Compound	Space group	Case	Functional	Remark	Result
Sc10Ti15Sb8Te14(031) surface	Amm2	-	ML-r²SCAN+rVV10	-	work function 3.83 eV
TiMnSi3W	P-1	-	ML-r²SCAN+rVV10	-	bulk modulus 181 GPa
glassy Y0.82Hf0.18O1.36N0.15	-	-	ML-r²SCAN+rVV10	a learned potential made the glass	formation energy -3.58 eV/atom
Rb4Pd2Cl5F13	I4/mmm	-	ML-r2SCAN	-	energy of formation -1.82 eV per atom
trigonal strontium metaantimonate (11-20) contacted by cubic ScPt(111)	-	-	ML-r²SCAN+rVV10 with HSE06 band edges	this method failed a lab check	electron barrier 0.57 eV
tetragonal InGaAs2(100) [zincblende (110)]/zinc-blende beryllium telluride (110) heterostructure	-	-	ML-r²SCAN+rVV10 with HSE06 band edges	-	valence offset (film less substrate) 0.38 eV
C12H15ClN4O3	P-1	-	ML-r²SCAN+rVV10	-	mean electron mass 7.8 electron masses
glassy ZrO2–SiO2–La2O3 (48.1 mol% ZrO2, 44.9 mol% SiO2, 7 mol% La2O3)	-	-	ML-r2SCAN	a learned potential made the glass	static dielectric constant 13.6
Mg2Ge	I212121	-	ML-r2SCAN	-	static permittivity 21.0
Sr3Mg3Zn8	Pmmn	pair of Mg_Zn and Zn_Mg antisite defects, charge: 0	ML-r2SCAN	-	energy to exchange two nearby atoms 0.08 eV
Pt3Sn(111)/shcherbinaite-type vanadium pentoxide (001) interface	-	-	ML-r²SCAN+rVV10	this method failed a lab check	work of separation 0.68 J/m²
1L platinum disulfide/titanium diselenide	-	-	ML-r²SCAN+rVV10	-	unrelaxed work of separation 0.29 J/m²
RhCrMn3As	C2	-	ML-r²SCAN, quasi-harmonic to first order	-	mean linear thermal expansion at 300 K by r2SCAN 15.0 10⁻⁶/K
glassy Se48Ni27Ge16Al9	-	-	ML-r²SCAN+rVV10	a learned potential made the glass	density 5.01 g/cm³
P63/mmc Mg(10-11) on Fm-3m ScN(100)	-	-	ML-r²SCAN+rVV10 with HSE06 band edges	this method failed a lab check	electron barrier -0.10 eV
La4CoTe(31-2) surface	C2/c	-	ML-r2SCAN	-	surface energy 0.60 J/m²